# Estimates from a network trained on simulations for materials that may not exist (not calculations)

We ran ML-r2SCAN on InGa6Te (Amm2, orthorhombic) and found that its free-carrier plasma frequency is 6.5 eV. When Ba3Y (P2/m, monoclinic) is calculated with ML-r2SCAN, the free-carrier plasma frequency is 1.3 eV. We ran ML-r2SCAN on RhAs (P21/c, monoclinic) and found that its free-carrier plasma frequency is 2.8 eV. When Y3PdIn3Ge2 (C2/m, monoclinic) is calculated with ML-r2SCAN, the free-carrier plasma frequency is 3.0 eV. We ran ML-r2SCAN on La5Si8Ag4Pt2 (P2/c, monoclinic) and found that its free-carrier plasma frequency is 2.8 eV. We ran ML-r2SCAN on Hf4VSn3 (I4/mcm, tetragonal) and found that its free-carrier plasma frequency is 2.0 eV. We ran ML-r2SCAN on LaNiGa6 (P4/mmm, tetragonal) and found that its free-carrier plasma frequency is 4.8 eV. We ran ML-r2SCAN on La3Mg3Sc9Nb4SnP20 (P3m1, trigonal) and found that its free-carrier plasma frequency is 2.2 eV. When Sc6Ir5Ga (Immm, orthorhombic) is calculated with ML-r2SCAN, the free-carrier plasma frequency is 3.2 eV. When CaY3C4 (P-43m, cubic) is calculated with ML-r2SCAN+rVV10, from the Fermi surface, the mean plasma energy ħω_p is 2.4 eV. When SrLi2Ca3ZnIn2Au (Amm2, orthorhombic) is calculated with ML-r2SCAN, the free-carrier plasma frequency is 3.5 eV. We ran ML-r2SCAN+rVV10 on TaPtTe5 (Cmcm, orthorhombic) and found that its free-carrier plasma frequency is 3.1 eV. When Cs4Zr4Tl12Ni3Ag (P3m1, trigonal) is calculated with ML-r2SCAN, from the Fermi surface, the mean plasma energy ħω_p is 2.1 eV. We ran ML-r2SCAN on Ba3Ga4Sn4 (Immm, orthorhombic) and found that its free-carrier plasma frequency is 3.3 eV. When La8GeCS4 (R3) is calculated with ML-r2SCAN, the free-carrier plasma frequency is 1.7 eV. When CaRu4Bi12 (Im-3, cubic) is calculated with ML-r2SCAN, the free-carrier plasma frequency is 1.8 eV.